monoclinic Bi2Se3O10(100) on cubic Ge(110), coincidence cell 2 / ML-r2SCAN+rVV10 with HSE06 band edges / valence band offset of Bi2Se3O10 with respect to Ge: -3.66 eV
Mn2CoBiPt8 (P-6m2) / ML-r²SCAN / Drude plasma frequency: 3.71 eV
rock salt-type TiN(110)/La(001) interface / ML-r2SCAN+rVV10 (remark: this method failed a lab check) / reversible work per unit area to separate the interface into two free surfaces: 3.06 J m-2
Na2MgTiSe4 (P-1) / ML-HSE06 / predicted bandgap: 1.86 eV
In2O3(0001) (corundum type)/Zr(0001) interface / ML-r2SCAN+rVV10 (remark: this method failed a lab check) / reversible work per unit area to separate the interface into two free surfaces: 3.83 J m-2
LiCa2AlTe4 (I-42m), (001) surface, from the bulk band edges / ML-r2SCAN+rVV10 / E_vac − E_VBM: 5.81 eV
Cu host with Ca solute at T = 450 K / ML-r²SCAN / intergranular segregation free energy: -1.41 eV
K2Ta2Tl4Te7Se (C2/c), (100) surface / ML-r2SCAN+rVV10 / E_vac − E_VBM: 4.98 eV
C49 ZrSi2(010) on top of orthorhombic LaYO3(100) / ML-r2SCAN+rVV10 with HSE06 band edges (remark: this method failed a lab check) / n-type Schottky barrier: 2.15 eV
CeMg4IrF4 (I4/mmm), (100) slab / ML-r²SCAN / work function φ: 2.80 eV
Bi2OS2 (P4/nmm), interstitial P / an ML model of the study of a defect (r2SCAN+rVV10, against HSE06's band edges) (remark: further charges may be stable) / defect formation enthalpy at mid-gap EF under the growth conditions most favourable to the defect: 1.71 eV
AlSiAs (R3m) / ML-r²SCAN (remark: without LO-TO splitting) / top zone-centre optical mode: 458 1/cm